Estimates, from a fitted model

# ML-estimated high-frequency dielectric constant; ML-estimated volume per atom [Å³]; ML-estimated thermal conductivity [W/(m K)]; ML-estimated enthalpy of formation [eV/atom]
Mg0.59Zn0.41SiN2 is 4.21 10.51 11.6 -1.24
Mg0.5Fe0.5O is 3.92 9.91 8.0 -2.29
Cr2Fe0.84Cu0.16S4 is 12.1 17.59 2.81 -0.75
Ba3K3AgF10 is 2.05 19.02 1.03 -3.38
EuBe2P2 is 9.6 17.01 8.9 -0.91
Li2NiS5 is 6.3 17.76 2.41 -0.76
KNbSiO5 is 3.50 13.98 2.17 -2.89
Mg2V2H12O13 is 2.88 9.15 1.76 -1.62
Sr5Pt2O9 is 4.60 14.27 2.38 -2.32
MnBi0.11Sb1.89Te4 is 30.2 30.4 1.13 -0.25
Sm6Ni(GeO7)2 is 3.87 13.36 1.66 -3.14
Mg0.97Fe0.03O (Fm-3m) is 2.99 9.36 20.9 -3.06
AuS is 10.5 21.0 4.08 -0.04
YAs7O19 is 3.11 13.24 3.54 -1.68
Cu2Mg2Co12O22 (R-3m) is 7.2 9.50 7.6 -1.40
SCl4 (P31c) is 3.68 28.5 1.24 -0.29